crystal & space group & case & functional & remark & result \\
\hline
TlSrF4·2H2O & C2/c & (10-1) surface, from the bulk band edges & ML-HSE & - & VBM depth below vacuum 7.93 eV \\
Sn5Ga8Al & I-4 & - & ML-r²SCAN & - & heat of formation 0.10 eV per atom \\
Sn5CaTe6 & C2/m, no. 12 & O atom occupying a Te lattice site (O_Te) & ML-r²SCAN+rVV10 with HSE06 band edges & further charges may be stable & (+/0) thermodynamic transition level above the valence band edge 0.01 eV \\
a-YO0.91N0.39/WS2 monolayer & - & - & ML-r²SCAN with hybrid band edges & a learned potential made the glass; this method failed a lab check & electron injection barrier 2.34 eV \\
V2Ba3TeO9 & P63mc, no. 186 & evaluated at temperature T = 300 K & ML-r²SCAN+U & - & lattice thermal conductivity without isotope scattering 1.49 W m⁻¹ K⁻¹ \\
Al4Si3Se12 & I4122, no. 98 & - & ML-r²SCAN & - & heat of formation -0.74 eV per atom \\
calcium dihydride & Pnma, no. 62 & - & ML-r²SCAN & - & r2SCAN-BTE orientationally averaged lattice thermal conductivity at 300 K in the isotopically pure limit 12.6 W m⁻¹ K⁻¹ \\
Cu2MgSnSe4 & I-4 & Al on Mg's site, in the growth that favours it most & ML-r²SCAN with HSE06 band edges & further charges may be stable & formation energy with the Fermi level at midgap 0.09 eV \\
CaTa2CN2 & P63/mmc & - & ML-r²SCAN & - & heat of formation -1.18 eV per atom \\
Sr2Pt4In3Sb & P-4m2 & - & ML-r²SCAN & - & predicted energy band gap 0.00 eV \\
strontium chromate(VI) & I41/amd, no. 141 & (110) slab, from the bulk band edges & ML-r²SCAN & - & VBM depth below vacuum 7.72 eV \\
YNi6Ge4 & R-3m & (10-17) surface & ML-DFT-LDA & - & surface energy σ 1.42 J/m2 \\
BaHf0.75Ti0.25O3–SrSn0.5Ti0.5O3 heterointerface on a (001) KTaO3 substrate & - & - & an ML model of a dielectric-dependent hybrid with spin–orbit coupling & this method failed a lab check & valence-band offset (BaHf0.75Ti0.25O3 minus SrSn0.5Ti0.5O3) 0.10 eV \\
LiPd(0001) (P-6m2)/RbTmO2(10-14) (R-3m) & - & - & ML-r²SCAN+rVV10 with HSE06 band edges & this method failed a lab check; 4f levels left out & electron barrier height 2.24 eV \\
Cu(100) (Fm-3m)/CaMnO3(010) (Pnma) & - & - & ML-r²SCAN+rVV10 with HSE06 band edges & this method failed a lab check & electron barrier height -0.10 eV \\
a-HfSiO4–Re3Pt interface & - & - & ML-r²SCAN & a learned potential made the glass & work per unit area to separate the interface without relaxation 1.15 J/m2 \\
CuSr4 & Pm-3m, no. 221 & - & ML-r²SCAN & - & predicted energy band gap 0.00 eV \\
BSeO4F & P3, no. 143 & - & ML-r²SCAN & - & static dielectric constant 4.79 \\
Mg2Cu7Y3 & R-3m, no. 166 & - & ML-r²SCAN & - & modulus of rigidity (G) 33.9 GPa \\
Rh2SnGe2 & I4/mmm, no. 139 & - & ML-r²SCAN & - & average linear thermal expansion coefficient at 300 K 12.5 10⁻⁶/K \\
Y4GeTe2Se & P2/m & - & ML-r²SCAN+rVV10 & - & ωp 3.64 eV \\
(0001) CoNiTe2 surface & P-3m1, no. 164 & - & ML-r²SCAN & - & vacuum work function 4.64 eV \\
Al2NiHf3O & Fd-3m, no. 227 & - & ML-GGA-PBEsol & - & electrical resistivity at 300 K 111 μΩ-cm \\
RhMnTe4 bilayer & - & - & ML-r²SCAN+rVV10 & this method failed a lab check & W_sep 0.531 J/m2 \\
Cr2V2C3 & R-3m, no. 166 & - & ML-r²SCAN & - & predicted energy band gap 0.00 eV \\
O2ZnMg2Ge & I-42d, no. 122 & - & ML-r²SCAN & - & modulus of rigidity (G) 36.2 GPa \\
Al3N2Br3 & Pca21, no. 29 & - & ML-HSE & - & predicted energy band gap 4.11 eV \\
Zn5Si2O10 & P42/ncm, no. 138 & - & ML-r²SCAN & - & r2SCAN-calculated ε_inf 3.24 \\
amorphous Cr59H41 at 2.168 g/cm³ & - & - & ML-r²SCAN+rVV10 & a learned potential made the glass & E-modulus 156 GPa \\
Si0.90625Sn0.09375/AlP on Si0.5Ge0.5(001) & - & - & ML-HSE06 with spin–orbit coupling & this method failed a lab check & valence-band offset (Si0.90625Sn0.09375 minus AlP) 0.92 eV \\
(11-1) Mo9Ge surface & C2/m, no. 12 & - & ML-r²SCAN & - & vacuum work function 4.09 eV \\
a-SiO2/(Bi,Sr)Ox/a-HfO2 (Bi:Sr = 50:50 in the interlayer) & - & - & ML-r²SCAN & a learned potential made the glass; this method failed a lab check; the HfO2 is largely crystalline & Vth shift -1.039 V \\